Mo(100) contact to 1L ZrSe3 / ML-r2SCAN+rVV10 / unrelaxed work of separation W_sep: 4.36 J/m2
1T-TaS2 contact to 1L α-In2Se3 (tetrahedral In down) / ML-r2SCAN+rVV10 / unrelaxed work of separation W_sep: 0.25 J/m2
monolayer GaSe on CoSi2(111) / ML-r2SCAN+rVV10 / unrelaxed work of separation W_sep: 0.32 J/m2
monolayer BiOBr on NiSi2(111) / ML-r2SCAN+rVV10 / unrelaxed work of separation W_sep: 0.27 J/m2
TiC(100) contact to 1L TiS3 / ML-r2SCAN+rVV10 / unrelaxed work of separation W_sep: 0.50 J/m2
monolayer SnS2 on W(110) / ML-r2SCAN+rVV10 / unrelaxed work of separation W_sep: 7.60 J/m2
Sn(100) contact to 1L HfSe2 / ML-r2SCAN+rVV10 / unrelaxed work of separation W_sep: 0.40 J/m2
monolayer MoSe2 on Zn(0001) / ML-r2SCAN+rVV10 / unrelaxed work of separation W_sep: 0.46 J/m2